Output of a DFT surrogate for real and hypothetical materials

| Crystal | Space group | Functional | Remark | Result |
|---|---|---|---|---|
| W(110)/LiF(001) | - | ML-r²SCAN+rVV10 | this method failed a lab check | W<sub>sep</sub> 0.4 J m-2 |
| monoclinic La<sub>5</sub>ZrAl<sub>9</sub>Si<sub>3</sub>Rh<sub>7</sub> | Cm, No. 8 | ML-r²SCAN | - | plasma energy ħω_p 2.8 eV |